Rough figures, taken from calculations and perturbed at random

| Crystal | Symmetry | System | Theory | Remark | Result |
|---|---|---|---|---|---|
| monoclinic hafnium zirconate | Pc | H$_\text{i}$–Ga$_\text{Hf}$ complex, chemically ordered alloy | approximate hybrid DFT (HSE06) | - | donor level (+1/0) above E$_{v}$ 0.64 eV |
| baddeleyite (zirconium oxide) | - | Ti$_\text{Zr}$–N$_\text{O}$ complex | approximate hybrid DFT (HSE06) | N_O–Ti_Zr(+7) may not be converged; N_O–Ti_Zr(+5) may not be converged | transition level (+7/+5) above E$_{v}$ 0.09 eV |
| alpha-aluminium oxide | R$\bar{3}$c | Va$_\text{O}$–Cl$_\text{O}$ complex | approximate hybrid DFT (HSE06) | the host may rearrange around Cl_O–v_O(-1) | acceptor level (0/-1) above E$_{v}$ 7.25 eV |
| wurtzite gallium(III) nitride | - | F$_\text{i}$–Zn$_\text{Ga}$ complex | approximate hybrid DFT (HSE06) | Zn_Ga–F_i can rearrange into a lower defect | acceptor level (0/-1) above E$_{v}$ 1.19 eV |
| beta-trisilicon tetranitride | - | Va$_\text{Si}$–O$_\text{N}$ complex | approximate hybrid DFT (HSE06) | the host may rearrange around O_N–v_Si(0); the host may rearrange around O_N–v_Si(-1); O_N–v_Si can rearrange into a lower defect | acceptor level (0/-1) above E$_{v}$ 1.41 eV |
| cubic boron nitride | F$\bar{4}$3m | H$_\text{i}$–Be$_\text{B}$ complex | approximate hybrid DFT (HSE06) | - | transition level (0/-2) above E$_{v}$ 4.72 eV |
| C | Fd-3m | N on C's site next to a vacancy of C | approximate hybrid DFT (HSE06) | - | acceptor level (0/-1) above E$_{v}$ 2.64 eV |
| hexagonal lanthanum(III) oxide | P$\bar{3}$m1 | Sr$_\text{La}$–N$_\text{O}$ complex | approximate hybrid DFT (HSE06) | - | double acceptor level (-1/-2) above E$_{v}$ 2.78 eV |
| zincblende gallium(III) arsenide | F$\bar{4}$3m | Va$_\text{Ga}$–Zn$_\text{Ga}$ complex | approximate hybrid DFT (HSE06) | the host may rearrange around Zn_Ga–v_Ga(-1); Zn_Ga–v_Ga can rearrange into a lower defect | double acceptor level (-1/-2) above E$_{v}$ 0.9 eV |
| tetragonal zirconium orthosilicate | I4$_{1}$/amd | N$_\text{O}$–La$_\text{Zr}$ complex | approximate hybrid DFT (HSE06) | - | donor level (+1/0) above E$_{v}$ 1.86 eV |
| alpha-quartz silicon dioxide | - | O$_\text{i}$ | approximate hybrid DFT (HSE06) | - | acceptor level (0/-1) above E$_{v}$ 4.28 eV |
| monoclinic hafnium dioxide | P2$_{1}$/c | Zr$_\text{Hf}$–Nb$_\text{Hf}$ complex | approximate hybrid DFT (HSE06) | - | donor level (+1/0) above E$_{v}$ 4.18 eV |
| tetragonal rutile stannic oxide | - | Al$_\text{Sn}$–Al$_\text{Sn}$ complex | approximate hybrid DFT (HSE06) | - | acceptor level (0/-1) above E$_{v}$ 0.66 eV |